{"formula": "a-SiO2/a-HfO2 (oxide layer: 50% Mo + 50% Tm)", "xc": "ML-DFT-r2SCAN", "remark": "a learned potential made the glass; this method failed a lab check; the HfO2 is largely crystalline", "gate threshold voltage shift [V]": -0.130}
{"formula": "a-SiO2/a-HfO2 (oxide layer: 75% Tc + 25% Al)", "xc": "ML-DFT-r2SCAN", "remark": "a learned potential made the glass; this method failed a lab check; the HfO2 is largely crystalline", "gate threshold voltage shift [V]": -0.100}
{"formula": "a-SiO2/a-HfO2 (oxide layer: 75% Mn + 25% Pm)", "xc": "ML-DFT-r2SCAN", "remark": "a learned potential made the glass; this method failed a lab check; the HfO2 is largely crystalline", "gate threshold voltage shift [V]": -0.403}
{"formula": "a-SiO2/a-HfO2 (oxide layer: 75% Th + 25% Bi)", "xc": "ML-DFT-r2SCAN", "remark": "a learned potential made the glass; this method failed a lab check; the HfO2 is largely crystalline", "gate threshold voltage shift [V]": -0.505}
{"formula": "amorphous SiO2/HfO2 with an oxide layer of 75% Ta and 25% Ba", "xc": "ML-DFT-r2SCAN", "remark": "a learned potential made the glass; this method failed a lab check; the HfO2 is largely crystalline", "gate threshold voltage shift [V]": -0.550}
{"formula": "a-SiO2/a-HfO2 (oxide layer: 75% Ge + 25% Dy)", "xc": "ML-DFT-r2SCAN", "remark": "a learned potential made the glass; this method failed a lab check; the HfO2 is largely crystalline", "gate threshold voltage shift [V]": -0.130}
{"formula": "a-SiO2/a-HfO2 (oxide layer: 50% Tc + 50% Th)", "xc": "ML-DFT-r2SCAN", "remark": "a learned potential made the glass; this method failed a lab check; the HfO2 is largely crystalline", "gate threshold voltage shift [V]": -0.290}
{"formula": "amorphous SiO2/HfO2 with an oxide layer of 50% Al and 50% Yb, at 3.6×10¹⁴ cations/cm²", "xc": "ML-DFT-r2SCAN", "remark": "a learned potential made the glass; this method failed a lab check; the HfO2 is largely crystalline", "gate threshold voltage shift [V]": -0.084}
{"formula": "a-SiO2/a-HfO2 (oxide layer: 50% Sn + 50% Ra)", "xc": "ML-DFT-r2SCAN", "remark": "a learned potential made the glass; this method failed a lab check; the HfO2 is largely crystalline", "gate threshold voltage shift [V]": -0.736}
{"formula": "a-SiO2/a-HfO2 (oxide layer: 75% Ho + 25% Sc)", "xc": "ML-DFT-r2SCAN", "remark": "a learned potential made the glass; this method failed a lab check; the HfO2 is largely crystalline", "gate threshold voltage shift [V]": -0.303}
{"formula": "a-SiO2/a-HfO2 (oxide layer: 75% Bi + 25% Pr)", "xc": "ML-DFT-r2SCAN", "remark": "a learned potential made the glass; this method failed a lab check; the HfO2 is largely crystalline", "gate threshold voltage shift [V]": -0.698}
{"formula": "amorphous SiO2/HfO2 with an oxide layer of 50% Sr and 50% Yb, at 3.6×10¹⁴ cations/cm²", "xc": "ML-DFT-r2SCAN", "remark": "a learned potential made the glass; this method failed a lab check; the HfO2 is largely crystalline", "gate threshold voltage shift [V]": -0.763}
{"formula": "a-SiO2/a-HfO2 (oxide layer: 75% Ac + 25% Sr)", "xc": "ML-DFT-r2SCAN", "remark": "a learned potential made the glass; this method failed a lab check; the HfO2 is largely crystalline", "gate threshold voltage shift [V]": -0.756}
{"formula": "amorphous SiO2/HfO2 with an oxide layer of 50% Ba and 50% Nd", "xc": "ML-DFT-r2SCAN", "remark": "a learned potential made the glass; this method failed a lab check; the HfO2 is largely crystalline", "gate threshold voltage shift [V]": -1.039}
{"formula": "a-SiO2/a-HfO2 (oxide layer: 75% Ge + 25% Pa)", "xc": "ML-DFT-r2SCAN", "remark": "a learned potential made the glass; this method failed a lab check; the HfO2 is largely crystalline", "gate threshold voltage shift [V]": -0.129}
{"formula": "a-SiO2/a-HfO2 (oxide layer: 75% Gd + 25% Sr)", "xc": "ML-DFT-r2SCAN", "remark": "a learned potential made the glass; this method failed a lab check; the HfO2 is largely crystalline", "gate threshold voltage shift [V]": -0.671}
{"formula": "a-SiO2/a-HfO2 (oxide layer: 50% Gd + 50% Ga)", "xc": "ML-DFT-r2SCAN", "remark": "a learned potential made the glass; this method failed a lab check; the HfO2 is largely crystalline", "gate threshold voltage shift [V]": -0.210}
{"formula": "amorphous SiO2–HfO2 dielectric stack whose Te–Mg–O interlayer contains 10.9×10¹⁴ cations per square centimetre (50% Te and 50% Mg)", "xc": "ML-DFT-r2SCAN", "remark": "a learned potential made the glass; this method failed a lab check; the HfO2 is largely crystalline", "gate threshold voltage shift [V]": -0.534}
{"formula": "a-SiO2/a-HfO2 (oxide layer: 75% W + 25% Mg)", "xc": "ML-DFT-r2SCAN", "remark": "a learned potential made the glass; this method failed a lab check; the HfO2 is largely crystalline", "gate threshold voltage shift [V]": -0.194}
{"formula": "a-SiO2/a-HfO2 (Rb oxide layer)", "xc": "ML-DFT-r2SCAN", "remark": "a learned potential made the glass; this method failed a lab check; the HfO2 is largely crystalline", "gate threshold voltage shift [V]": -2.192}
{"formula": "amorphous SiO2/HfO2 with an oxide layer of 75% Sm and 25% Ba", "xc": "ML-DFT-r2SCAN", "remark": "a learned potential made the glass; this method failed a lab check; the HfO2 is largely crystalline", "gate threshold voltage shift [V]": -0.791}
{"formula": "amorphous SiO2/HfO2 with an oxide layer of 50% Ca and 50% Sm", "xc": "ML-DFT-r2SCAN", "remark": "a learned potential made the glass; this method failed a lab check; the HfO2 is largely crystalline", "gate threshold voltage shift [V]": -0.722}
{"formula": "amorphous SiO2/HfO2 with an oxide layer of 50% Ce and 50% La, at 3.6×10¹⁴ cations/cm²", "xc": "ML-DFT-r2SCAN", "remark": "a learned potential made the glass; this method failed a lab check; the HfO2 is largely crystalline", "gate threshold voltage shift [V]": -0.541}
{"formula": "a-SiO2/a-HfO2 (oxide layer: 75% V + 25% Sr)", "xc": "ML-DFT-r2SCAN", "remark": "a learned potential made the glass; this method failed a lab check; the HfO2 is largely crystalline", "gate threshold voltage shift [V]": -0.470}
{"formula": "a-SiO2/a-HfO2 (oxide layer: 75% Rb + 25% Y)", "xc": "ML-DFT-r2SCAN", "remark": "a learned potential made the glass; this method failed a lab check; the HfO2 is largely crystalline", "gate threshold voltage shift [V]": -1.736}
{"formula": "a-SiO2/a-HfO2 (oxide layer: 75% Ba + 25% Yb)", "xc": "ML-DFT-r2SCAN", "remark": "a learned potential made the glass; this method failed a lab check; the HfO2 is largely crystalline", "gate threshold voltage shift [V]": -1.164}
{"formula": "amorphous SiO2/HfO2 with an oxide layer of 50% Eu and 50% Sr", "xc": "ML-DFT-r2SCAN", "remark": "a learned potential made the glass; this method failed a lab check; the HfO2 is largely crystalline", "gate threshold voltage shift [V]": -0.844}
{"formula": "amorphous SiO2/HfO2 with an oxide layer of 75% Sr and 25% P", "xc": "ML-DFT-r2SCAN", "remark": "a learned potential made the glass; this method failed a lab check; the HfO2 is largely crystalline", "gate threshold voltage shift [V]": -0.944}
{"formula": "amorphous SiO2–HfO2 dielectric stack whose Al–In–O interlayer contains 10.9×10¹⁴ cations per square centimetre (50% Al and 50% In)", "xc": "ML-DFT-r2SCAN", "remark": "a learned potential made the glass; this method failed a lab check; the HfO2 is largely crystalline", "gate threshold voltage shift [V]": -0.015}
{"formula": "a-SiO2/a-HfO2 (oxide layer: 75% Dy + 25% Ge)", "xc": "ML-DFT-r2SCAN", "remark": "a learned potential made the glass; this method failed a lab check; the HfO2 is largely crystalline", "gate threshold voltage shift [V]": -0.312}
{"formula": "amorphous SiO2/HfO2 with an oxide layer of 50% Eu and 50% Sr, at 10.9×10¹⁴ cations/cm²", "xc": "ML-DFT-r2SCAN", "remark": "a learned potential made the glass; this method failed a lab check; the HfO2 is largely crystalline", "gate threshold voltage shift [V]": -0.844}
{"formula": "amorphous SiO2–HfO2 dielectric stack whose Ra–Zr–O interlayer contains 10.9×10¹⁴ cations per square centimetre (50% Ra and 50% Zr)", "xc": "ML-DFT-r2SCAN", "remark": "a learned potential made the glass; this method failed a lab check; the HfO2 is largely crystalline", "gate threshold voltage shift [V]": -0.739}